Surrogate-model predictions for known or invented materials (not calculations).

AuAlGeTe4 in #82 by ML-r2SCAN+rVV10 shifted to the HSE06 gap -> refractive index at long wavelengths 3.57
Na4BaBi2 in #166 by ML-r2SCAN shifted to the HSE06 gap + SOC -> refractive index at long wavelengths 3.39
C9H15Th5O3 in #2 by ML-r2SCAN+rVV10 shifted to the HSE06 gap -> refractive index at long wavelengths 2.23
Ca2CoSbO6 in #12 by ML-r2SCAN+U shifted to the HSE06 gap -> refractive index at long wavelengths 2.10